Estimates, from a fitted model

# ML-estimated thermal conductivity k [W/m·K]; ML-estimated volume per atom [Å³/atom]; ML-estimated bulk modulus [gigapascals]
Al5Te3Sb3 4.92 30 43.1
KLaMo2O8 2.63 14.9 65
RuSe5 2.82 24 26.3
AlSe (aluminium monoselenide) 14.3 24 30.1
NaBiTeS 0.64 28 34.6
CdS0.1Se0.9 3.92 28 54
ScBiS 13.1 23 60
Cs2Ni3S4 (#70) 1.79 24 25.0
CeInSe3 0.75 26 57
BeAl1.99Cr0.01O4 31.2 8.1 246
K3Sb0.99P0.01 1.15 42 13.7
ZnCu0.3Au0.7 94 14.9 128
Al1.45Mn1.55O4 (Fd-3m) 6.5 10.1 197
CaP2Si 7.7 21 65
Gd4CoC2Br3 1.95 23 46.3
CsPb2F5 0.61 19.8 25.3